# Approximate values from a learned model (not first-principles results)

When Ti on Ga's site in Mg3TiGaN4 [R3] (in the growth that favours it most) is calculated with ML-r2SCAN with HSE06 band edges (remark: further charges may be stable), the formation energy with the Fermi level at midgap is 0.2 eV.

We ran ML-r2SCAN+rVV10 on Rh(111)/single-layer GeSe and found that its work of adhesion W_adh for rigid separation is 2.4 J m⁻².

When a dilute solid solution of strontium in Nb is calculated with ML-r2SCAN, the solution energy referenced to the solute's elemental chemical potential is 3.4 eV.

When Sr4Th3CN8 [Pmmn, no. 59] is calculated with ML-HSE06 with spin-orbit coupling where it matters, over all directions, the electron effective mass is 0.7 m₀.